At the ML-DFT (r2SCAN) level, the (110) surface of K2RbScF6 (space group Fm-3m) shows a surface formation energy of 0.30 J/m^2.